Neural-network predictions for known or invented materials

Calculations on a-B28.8Si6.9Li4.9O59.4 with ML-DFT-r2SCAN (remark: a learned potential made the glass) yield a static dielectric constant of 4.1.

With ML-DFT-r2SCAN, we obtain for amorphous Si21Ga53Sb26 (remark: a learned potential made the glass) a static dielectric constant of 22.

With ML-DFT-r2SCAN, we obtain for a-Sn23.2Ga8.3Zn4.7O63.7 (remark: a learned potential made the glass) a static dielectric constant of 14.

Calculations on a-Y37.6Al6.1O37.7N18.6 with ML-DFT-r2SCAN (remark: a learned potential made the glass) yield a static dielectric constant of 19.

With ML-DFT-r2SCAN, we obtain for a-In13.9Sn12.8Si8.9O64.3 (remark: a learned potential made the glass) a static dielectric constant of 12.

Calculations on amorphous Ta66Si20Hf14 oxide with ML-DFT-r2SCAN (remark: a learned potential made the glass) yield a static dielectric constant of 14.

With ML-DFT-r2SCAN, we obtain for amorphous La69Ta31 oxide (remark: a learned potential made the glass) a static dielectric constant of 23.

With ML-DFT-r2SCAN, we obtain for a-Al29.1B8.3Si6.1O33.4N23.2 (remark: a learned potential made the glass) a static dielectric constant of 8.

Calculations on amorphous Hf57B29In14 oxynitride with 7% N with ML-DFT-r2SCAN (remark: a learned potential made the glass) yield a static dielectric constant of 15.

Calculations on a-Sn22.1Zn9.8Al3.4Ga2.3O62.5 with ML-DFT-r2SCAN (remark: a learned potential made the glass) yield a static dielectric constant of 14.

With ML-DFT-r2SCAN, we obtain for amorphous Sc55Cu45 oxynitride with 32% N (remark: a learned potential made the glass) a static dielectric constant of 21.

With ML-DFT-r2SCAN, we obtain for amorphous Zn64Ga21Al8Ni7 oxide (remark: a learned potential made the glass) a static dielectric constant of 12.

Calculations on a-KSbSe (atomic ratio K:Sb:Se = 16:12:72) with ML-DFT-r2SCAN (remark: a learned potential made the glass) yield a static dielectric constant of 14.

With ML-DFT-r2SCAN, we obtain for a-GeAsSe (atomic ratio Ge:As:Se = 35:19:46) (remark: a learned potential made the glass) a static dielectric constant of 14.

With ML-DFT-r2SCAN, we obtain for a-Sn14.8Al13.7Ga8.5O63 (remark: a learned potential made the glass) a static dielectric constant of 12.

Calculations on a-Al14.7Ti11.4Si6.8Hf2.9O64.2 with ML-DFT-r2SCAN (remark: a learned potential made the glass) yield a static dielectric constant of 12.

Calculations on a-Bi17.3Ti11.7Al8.7O62.3 with ML-DFT-r2SCAN (remark: a learned potential made the glass) yield a static dielectric constant of 23.

Calculations on amorphous Si27Ag10S63 with ML-DFT-r2SCAN (remark: a learned potential made the glass) yield a static dielectric constant of 7.2.

Calculations on amorphous Zn80In13Fe7 oxide with ML-DFT-r2SCAN (remark: a learned potential made the glass) yield a static dielectric constant of 13.

Calculations on a-Zn16W9.3Si6.4Ge3.9O64.4 with ML-DFT-r2SCAN (remark: a learned potential made the glass) yield a static dielectric constant of 9.

Calculations on a-Si32.8B3.6Ba2Na2O30.4N29.2 with ML-DFT-r2SCAN (remark: a learned potential made the glass) yield a static dielectric constant of 6.7.

With ML-DFT-r2SCAN, we obtain for a-Ti14.9W13.8O71.3 (remark: a learned potential made the glass) a static dielectric constant of 17.

Calculations on a-Sn18.5Ga7.6In5.8Al4.4O63.7 with ML-DFT-r2SCAN (remark: a learned potential made the glass) yield a static dielectric constant of 14.

Calculations on a-Mg19Sn16.6Ga4.9O59.5 with ML-DFT-r2SCAN (remark: a learned potential made the glass) yield a static dielectric constant of 13.